Calculated results with some random noise added

crystal; symmetry; system; theory; remark; result
rutile O2Sn; -; Cu_{i} diffusion, 1+ charge state; approximate r²SCAN; -; migration barrier (along [0 0 1]) 0.55 eV
bixbyite O3Y2; -; Ca_{i} diffusion, 2+ charge state; approximate r²SCAN; -; migration barrier (in all three dimensions) 1.94 eV
Al2O3; R-3c; Ag migration by the interstitial mechanism, corundum, charge +2, unpaired electrons: 1; approximate HSE; -; migration barrier (in all three dimensions) 2.08 eV
InP; F-43m; Pt migration by the interstitial mechanism, zinc-blende, charge 0; approximate HSE; -; migration barrier (in all three dimensions) 0.91 eV
SiC; F-43m; B migration by the interstitial mechanism, 3C, charge +1; approximate r²SCAN; The lowest form's or the saddle's largest moves, in the smaller cell and then in HSE06, add up to over 0.8 Å, so HSE06's value is less sure; migration barrier (in all three dimensions) 1.7 eV
wurtzite OZn; -; Fe_{i} diffusion, 3+ charge state, unpaired electrons: 5; approximate HSE; In r2SCAN a form with the displaced host atom further from the guest, or the host further rearranged, lies up to 0.3 eV below the lowest compact form; migration barrier (within the (0 0 1) plane) 1.8 eV
rocksalt MgO; -; diffusion of the Sc_{Mg}-V_{Mg} complex, 1- charge state; approximate r²SCAN; -; migration barrier (in all three dimensions) 2.98 eV
wurtzite GaN; -; P_{i} diffusion, 3+ charge state; approximate r²SCAN; -; migration barrier (within the (0 0 1) plane) 1.26 eV
anatase O2Ti; -; Mo_{i} diffusion, 4+ charge state; approximate r²SCAN; "If the spin changes on the way, to 2 unpaired electrons, the barrier in r2SCAN could be as low as 1.45 eV; If the spin changes on the way, to 2 unpaired electrons, the barrier in HSE06 could be as low as 1.45 eV"; migration barrier (in all three dimensions) 1.65 eV
Si2N2O; Cmc21; Cu migration by the interstitial mechanism, orthorhombic, charge 0, unpaired electrons: 1; approximate HSE; -; migration barrier (along [0 0 1]) 0.23 eV
monoclinic O2Zr; -; S_{i} diffusion, 2- charge state; approximate r²SCAN; "r2SCAN's barrier changed by +0.90 eV from the smaller supercell to the larger, so it may not be converged in the cell's size; The r2SCAN search in 240 sites also met a path whose top is at only about 1.1 eV"; migration barrier (within the (1 0 0) plane) 1.63 eV
rhombohedral FOY; -; diffusion of the Hf_{Y}-V_{Y} complex, 2- charge state; approximate r²SCAN; -; migration barrier (within the (0 0 1) plane) 3.1 eV
ordered ferroelectric HfO4Zr; -; He_{i} diffusion, neutral charge state; approximate HSE; -; migration barrier (within the (0 1 0) plane) 1.65 eV
ZrSiO4; I41/amd; Mo migration by the interstitial mechanism, zircon-type, charge +2, unpaired electrons: 2; approximate r²SCAN; -; migration barrier (along [0 0 1]) 1.15 eV
zincblende AsB; -; Ca_{i} diffusion, 2+ charge state; approximate HSE; -; migration barrier (in all three dimensions) 2.65 eV